# Predictions of a model fitted to DFT (not calculations)

| Formula | Symmetry | Method | Result |
|---|---|---|---|
| Li2Al5Ge | No. 55 | ML-r²SCAN | r2SCAN plasma frequency 7.30 eV |
| Pt6CO2 | No. 162 | ML-r²SCAN | intraband plasma frequency 4.36 eV |
| Hf5Zr7AsN5 | No. 156 | ML-r²SCAN | intraband plasma frequency 2.70 eV |
| Y7Fe3Ge8 | P6/mmm | ML-r²SCAN | intraband plasma frequency 1.61 eV |
| La2MgAg3Al4 | P-4m2 | ML-r²SCAN | intraband plasma frequency 4.59 eV |
| Sr6U3TiSb8 | No. 191 | ML-r2SCAN+rVV10 | intraband plasma frequency 1.14 eV |
| Sc2TiMn | No. 225 | ML-r²SCAN | intraband plasma frequency 3.24 eV |
| Sb2CoAu | No. 123 | ML-r²SCAN | intraband plasma frequency 5.64 eV |
| NiAlGe | No. 216 | ML-r²SCAN | intraband plasma frequency 7.27 eV |
| TiPd2Au2 | No. 59 | ML-r²SCAN | intraband plasma frequency 3.74 eV |
| Mn8CuIr4Pd7 | No. 115 | ML-r²SCAN | r2SCAN plasma frequency 3.09 eV |
| Y3Zn2CuAu9 | No. 63 | ML-r²SCAN | intraband plasma frequency 4.10 eV |